ML estimates for materials that may not exist

We ran ML-r2SCAN with hybrid band edges on the a-P0.5Sc0.5O1.22N0.52/gallium nitride interface (remark: a learned potential made the glass; this method failed a lab check) and found that its conduction band offset (insulator relative to the semiconductor) is 2.71 eV. When the a-Y0.7Al0.3O1.5/tungsten diselenide monolayer interface is calculated with ML-r2SCAN with hybrid band edges (remark: a learned potential made the glass; this method failed a lab check), the conduction band offset (insulator relative to the semiconductor) is 2.58 eV. We ran ML-r2SCAN with hybrid band edges on the a-Nd0.5Zr0.5O1.5N0.17/tungsten disulfide monolayer interface (remark: a learned potential made the glass; this method failed a lab check; 4f levels left out) and found that its conduction band offset (insulator relative to the semiconductor) is 2.69 eV. When the a-Tm0.9Ti0.1O1.55/silicon interface is calculated with ML-r2SCAN with hybrid band edges (remark: a learned potential made the glass; this method failed a lab check; 4f levels left out), the conduction band offset (insulator relative to the semiconductor) is 1.59 eV. We ran ML-r2SCAN with hybrid band edges on the a-Nb0.5P0.5O1.22N0.52/4H-SiC interface (remark: a learned potential made the glass; this method failed a lab check) and found that its conduction band offset (insulator relative to the semiconductor) is 0.51 eV. When the a-Y0.8Ti0.2O1.6/indium antimonide interface is calculated with ML-r2SCAN with hybrid band edges (remark: a learned potential made the glass; this method failed a lab check), the conduction band offset (insulator relative to the semiconductor) is 2.97 eV. We ran ML-r2SCAN with hybrid band edges on amorphous Zr0.6Tm0.4O1.8 on monolayer MoTe2 (remark: a learned potential made the glass; this method failed a lab check; 4f levels left out) and found that its conduction band offset (insulator relative to the semiconductor) is 2.01 eV. When the a-Sm0.6Ga0.4O1.5/4H-SiC interface is calculated with ML-r2SCAN with hybrid band edges (remark: a learned potential made the glass; this method failed a lab check; 4f levels left out), the conduction band offset (insulator relative to the semiconductor) is -0.21 eV. We ran ML-r2SCAN with hybrid band edges on the a-NdO0.91N0.39/4H-SiC interface (remark: a learned potential made the glass; this method failed a lab check; 4f levels left out) and found that its conduction band offset (insulator relative to the semiconductor) is -0.58 eV. When amorphous CaSiO3 on GaN is calculated with ML-r2SCAN with hybrid band edges (remark: a learned potential made the glass; this method failed a lab check), the conduction band offset (insulator relative to the semiconductor) is 2.78 eV. We ran ML-r2SCAN with hybrid band edges on amorphous Lu0.6Si0.4O1.7 on monolayer WSe2 (remark: a learned potential made the glass; this method failed a lab check) and found that its conduction band offset (insulator relative to the semiconductor) is 2.09 eV. When the a-Mg2N2O7/SiGe interface is calculated with ML-r2SCAN with hybrid band edges (remark: a learned potential made the glass; this method failed a lab check), the conduction band offset (insulator relative to the semiconductor) is 2.14 eV. When the a-Sc0.7Al0.3O1.5/3C-SiC interface is calculated with ML-r2SCAN with hybrid band edges (remark: a learned potential made the glass; this method failed a lab check), the conduction band offset (insulator relative to the semiconductor) is 2.71 eV. When amorphous Ge0.6Sc0.4O1.8 on GaN is calculated with ML-r2SCAN with hybrid band edges (remark: a learned potential made the glass; this method failed a lab check), the conduction band offset (insulator relative to the semiconductor) is 1.47 eV. When the a-Dy0.6Ga0.4O1.5/molybdenum ditelluride monolayer interface is calculated with ML-r2SCAN with hybrid band edges (remark: a learned potential made the glass; this method failed a lab check; 4f levels left out), the conduction band offset (insulator relative to the semiconductor) is 1.85 eV. We ran ML-r2SCAN with hybrid band edges on the a-Nb0.6Y0.4O2.1/silicon interface (remark: a learned potential made the glass; this method failed a lab check) and found that its conduction band offset (insulator relative to the semiconductor) is 0.52 eV. When the a-Lu0.5Ge0.5O1.27N0.32/gallium nitride interface is calculated with ML-r2SCAN with hybrid band edges (remark: a learned potential made the glass; this method failed a lab check), the conduction band offset (insulator relative to the semiconductor) is 1.07 eV. When the a-Al0.8Zn0.2O1.02N0.25/molybdenum disulfide monolayer interface is calculated with ML-r2SCAN with hybrid band edges (remark: a learned potential made the glass; this method failed a lab check), the conduction band offset (insulator relative to the semiconductor) is 1.77 eV. When the a-Si0.8Hf0.2O1.22P0.52/gallium nitride interface is calculated with ML-r2SCAN with hybrid band edges (remark: a learned potential made the glass; this method failed a lab check), the conduction band offset (insulator relative to the semiconductor) is 2.85 eV. When the a-Hf2Lu2O7/molybdenum disulfide monolayer interface is calculated with ML-r2SCAN with hybrid band edges (remark: a learned potential made the glass; this method failed a lab check), the conduction band offset (insulator relative to the semiconductor) is 2.98 eV. We ran ML-r2SCAN with hybrid band edges on the a-Al0.8Nb0.2O1.6/gallium nitride interface (remark: a learned potential made the glass; this method failed a lab check) and found that its conduction band offset (insulator relative to the semiconductor) is 1.91 eV. When the a-Be0.6La0.4O1.03N0.11/indium antimonide interface is calculated with ML-r2SCAN with hybrid band edges (remark: a learned potential made the glass; this method failed a lab check), the conduction band offset (insulator relative to the semiconductor) is 3.30 eV. We ran ML-r2SCAN with hybrid band edges on the a-Al0.7Si0.3O1.41N0.16/molybdenum disulfide monolayer interface (remark: a learned potential made the glass; this method failed a lab check) and found that its conduction band offset (insulator relative to the semiconductor) is 2.29 eV. When the a-Sr0.5Ti0.5O0.91N0.39/gallium nitride interface is calculated with ML-r2SCAN with hybrid band edges (remark: a learned potential made the glass; this method failed a lab check), the conduction band offset (insulator relative to the semiconductor) is 1.31 eV. When the a-Sc0.8Si0.2O1.37N0.15/silicon interface is calculated with ML-r2SCAN with hybrid band edges (remark: a learned potential made the glass; this method failed a lab check), the conduction band offset (insulator relative to the semiconductor) is 1.68 eV. When the a-Ga2Hf2O7/silicon interface is calculated with ML-r2SCAN with hybrid band edges (remark: a learned potential made the glass; this method failed a lab check), the conduction band offset (insulator relative to the semiconductor) is 0.71 eV. When the a-Sc0.6Zr0.4O1.7/indium arsenide interface is calculated with ML-r2SCAN with hybrid band edges (remark: a learned potential made the glass; this method failed a lab check), the conduction band offset (insulator relative to the semiconductor) is 3.17 eV. When the a-Ca0.5La0.5O1.07N0.12/gallium nitride interface is calculated with ML-r2SCAN with hybrid band edges (remark: a learned potential made the glass; this method failed a lab check), the conduction band offset (insulator relative to the semiconductor) is 0.90 eV. When the a-Yb0.8Al0.2O1.5/molybdenum disulfide monolayer interface is calculated with ML-r2SCAN with hybrid band edges (remark: a learned potential made the glass; this method failed a lab check), the conduction band offset (insulator relative to the semiconductor) is 2.96 eV. When the a-Sc0.9Si0.1O1.55/SiGe interface is calculated with ML-r2SCAN with hybrid band edges (remark: a learned potential made the glass; this method failed a lab check), the conduction band offset (insulator relative to the semiconductor) is 2.18 eV. We ran ML-r2SCAN with hybrid band edges on the a-Pr0.9Ta0.1O1.6/4H-SiC interface (remark: a learned potential made the glass; this method failed a lab check; 4f levels left out) and found that its conduction band offset (insulator relative to the semiconductor) is -0.01 eV. We ran ML-r2SCAN with hybrid band edges on the a-B0.6Hf0.4O1.46N0.16/molybdenum ditelluride monolayer interface (remark: a learned potential made the glass; this method failed a lab check) and found that its conduction band offset (insulator relative to the semiconductor) is 1.94 eV.